These calculated values have been blurred a little, so none is exact.

Q: What is the approximate r²SCAN+rVV10 with HSE06 band edges conduction offset (film less substrate) for the orthorhombic Ba2PdF6(100)/tetragonal Ba2SnO4(001) heterointerface? A: about -0.9 eV.
Estimated conduction offset (film less substrate) for the cubic C(110)/tetragonal CdZnTe2(100) [zincblende (110)] heterointerface (approximate r²SCAN+rVV10 with HSE06 band edges): about 3.59 eV.
In approximate r²SCAN+rVV10 with HSE06 band edges, the conduction offset (film less substrate) associated with the anti-K2NiF4-type Ca4P2O(101)/rhombohedral Te4O9(0001) heterointerface is about 0.38 eV.
The approximate r²SCAN+rVV10 with HSE06 band edges result for the conduction offset (film less substrate) of the trigonal SiO2(01-11)/cubic Sc2O3(100) heterointerface is 0.57 eV.
We report the approximate r²SCAN+rVV10 with HSE06 band edges conduction offset (film less substrate) for the wurtzite-stannite Cu2CdSiS4(110)/tetragonal SnO2(100) heterointerface as about 2.2 eV.
The approximate r²SCAN+rVV10 with HSE06 band edges value of the conduction offset (film less substrate) for Fm-3m PbSe(110) on F-43m NbFeSb(110) is about -0.74 eV.
For Fd-3m Si(110) on F-43m ZnS(110), the conduction offset (film less substrate) expected from approximate r²SCAN+rVV10 with HSE06 band edges is about -0.6 eV.
When the zircon-type HfSiO4(101)/tetragonal AlGaAs2(112) [zincblende (110)] heterointerface is treated with approximate r²SCAN+rVV10 with HSE06 band edges, the conduction offset (film less substrate) is about 2.8 eV.
